Ti2Nb3Ru (P63/mmc)
functional: ML-DFT (r2SCAN)
plasma energy ħω_p: 3.03 eV

YHf2Cu2 (I4/mmm)
functional: ML-DFT (r2SCAN)
plasma energy ħω_p: 3.65 eV

V2Rh2Pd (P4/mbm)
functional: ML-DFT (r2SCAN)
plasma energy ħω_p: 3.06 eV

Y2MgAg4Al3 (P-4m2)
functional: ML-DFT (r2SCAN)
plasma energy ħω_p: 5.23 eV